Formula & Symmetry & System & Theory & κL (isotopically pure) [W m⁻¹ K⁻¹] \\
\hline
Bi2 C1 Mg1 O6 & R3, no. 146 & at T = 300 K & ML-r²SCAN & 2.08 \\